Approximate values from a learned model for possibly hypothetical materials (not calculations):

[ML-r²SCAN] Bi2ScRhO6 [P21/c]: gap slope with pressure = 11 meV/GPa
[ML-r²SCAN] Ba2SrTc2N6 [C2/m]: gap slope with pressure = -6 meV/GPa
[ML-r²SCAN] K2GeF6 [P-62m]: gap slope with pressure = 86 meV/GPa
[ML-r²SCAN] Li9TeH21Os3Pb [C2]: gap slope with pressure = -6 meV/GPa
[ML-r2SCAN+U] Sr3Ga2IrO9 [P-3m1]: gap slope with pressure = -5 meV/GPa
[ML-r2SCAN+rVV10] ZnIn2SnSb4 [I-42m]: gap slope with pressure = 101 meV/GPa
[ML-r²SCAN] Y4Cu6MnS10 [P-1]: gap slope with pressure = -4 meV/GPa
[ML-r2SCAN+rVV10] Sn24H22Na2O12P4 [P-1]: gap slope with pressure = -183 meV/GPa
[ML-r²SCAN] BaTcO3 [Imma]: gap slope with pressure = -5 meV/GPa
[ML-r2SCAN+rVV10] P6H6AgVO4 [P21/c]: gap slope with pressure = -39 meV/GPa
[ML-r2SCAN+U] Tl2Nb6VCl18 [R-3]: gap slope with pressure = -13 meV/GPa
[ML-r2SCAN+rVV10] FeZn2(CN)6 [P-3]: gap slope with pressure = 29 meV/GPa
[ML-r²SCAN] Ag2HfF6 [P42/mnm]: gap slope with pressure = -51 meV/GPa
[ML-r2SCAN+rVV10] LaCuTe2 [Pnma]: gap slope with pressure = -36 meV/GPa
[ML-r2SCAN+U] ScIn3Mo4O16 [Fdd2]: gap slope with pressure = -4 meV/GPa
[ML-r²SCAN] Ba3Sc2TeO9 [P-3m1]: gap slope with pressure = 43 meV/GPa
[ML-r²SCAN] Ba2Hf3Pd2Pb4F24 [P-1]: gap slope with pressure = -10 meV/GPa
[ML-r2SCAN+U] MgMnTi2O6 [R3]: gap slope with pressure = -18 meV/GPa
[ML-r2SCAN+U] RaCuP2O7 [P-1]: gap slope with pressure = 0 meV/GPa
[ML-r²SCAN] Ra2HfAuO6 [P-1]: gap slope with pressure = 7 meV/GPa
[ML-r²SCAN] Ca6ScInSn3S14 [Pm]: gap slope with pressure = -45 meV/GPa
[ML-r2SCAN+rVV10] O6H21BN3P [R3]: gap slope with pressure = 171 meV/GPa
[ML-r2SCAN+U] Ca2VO4 [P21/c]: gap slope with pressure = -6 meV/GPa
[ML-r²SCAN] Sm(SO4)Cl [C2/m] (remark: 4f levels left out): gap slope with pressure = 39 meV/GPa